Task: estimate the ML-r²SCAN+rVV10 result for amorphous Al47Si42Co11 oxide (remark: a learned potential made the glass).
Answer: material density 2.8 g/cm³

Task: estimate the ML-r²SCAN+rVV10 result for amorphous Ta49Ni34Ba17 oxide (remark: a learned potential made the glass).
Answer: material density 7.0 g/cm³

Task: estimate the ML-r²SCAN+rVV10 result for amorphous Y–Al–O–N (26.8 at.% Y, 17.9 at.% Al, 32.1 at.% O and 23.2 at.% N) (remark: a learned potential made the glass).
Answer: material density 4.4 g/cm³

Q: What does ML-r²SCAN+rVV10 give for amorphous InTeSeS (atomic ratio In:Te:Se:S = 41:40:4:15) (remark: a learned potential made the glass)?
A: The material density is 5.5 g/cm³.

Q: What does ML-r²SCAN+rVV10 give for amorphous Hf–Si–O–N (28.7 at.% Hf, 7.6 at.% Si, 45.9 at.% O and 17.8 at.% N) (remark: a learned potential made the glass)?
A: The material density is 8.4 g/cm³.

Task: estimate the ML-DFT (r2SCAN) result for amorphous FeCoB (atomic ratio Fe:Co:B = 56:28:16) (remark: a learned potential made the glass).
Answer: material density 7.7 g/cm³

Q: What does ML-r²SCAN+rVV10 give for amorphous GeSbTeS (atomic ratio Ge:Sb:Te:S = 20:49:13:18) (remark: a learned potential made the glass)?
A: The material density is 5.4 g/cm³.

Q: What does ML-r²SCAN+rVV10 give for amorphous Hf29As26S25Se20 (remark: a learned potential made the glass)?
A: The material density is 7.1 g/cm³.

Q: What does ML-r²SCAN+rVV10 give for amorphous AlGaTe (atomic ratio Al:Ga:Te = 30:25:45) (remark: a learned potential made the glass)?
A: The material density is 4.8 g/cm³.

Task: estimate the ML-r²SCAN+rVV10 result for amorphous Al–Si–B–O (24.1 at.% Al, 11.7 at.% Si, 1.9 at.% B and 62.3 at.% O) (remark: a learned potential made the glass).
Answer: material density 2.8 g/cm³

Q: What does ML-r²SCAN+rVV10 give for amorphous ZrTeS (atomic ratio Zr:Te:S = 43:20:37) (remark: a learned potential made the glass)?
A: The material density is 5.3 g/cm³.

Q: What does ML-r²SCAN+rVV10 give for amorphous SnAsSe (atomic ratio Sn:As:Se = 26:16:58) (remark: a learned potential made the glass)?
A: The material density is 5.0 g/cm³.